Machine-learning estimates (not calculations).

ML-r²SCAN predicts that SrPa2O6 (Immm) has a me* of 3.4 mₑ. ML-r²SCAN gives InGeF₇ (No. 4) a me* of 0.50 mₑ. ML-r²SCAN predicts that SrCaTi2O6 (Amm2) has a me* of 0.85 mₑ. ML-r2SCAN+rVV10 gives Sr3IBr5 (Cmmm) a me* of 0.45 mₑ. ML-r2SCAN+rVV10 gives YSeBr₇ (No. 7) a me* of 2.25 mₑ. ML-r2SCAN+rVV10 gives Sn₂Hf₂La₂SrO₁₀ (No. 62) a me* of 0.89 mₑ. ML-r²SCAN gives Cs3NaF6 (I4/mmm) a me* of 9.2 mₑ. ML-r²SCAN predicts that AlCdLiF₆ (No. 163) has a me* of 0.61 mₑ.